# Neural-network predictions (not calculations)

With ML-r²SCAN with HSE06 band edges, we obtain for a substitutional Mg impurity at the Al site in AlTiTaO6 (Pc) (remark: further charges may be stable) a (0/−) charge transition level above the VBM of 0.70 eV.
Calculations on the (0001) surface of Ti3Al25 (R-3m) with an ML model of the study of adsorption in HSE06 (starting from r²SCAN's structures) yield an adsorption energy E_ads of N at the HSE06 level of -1.18 eV.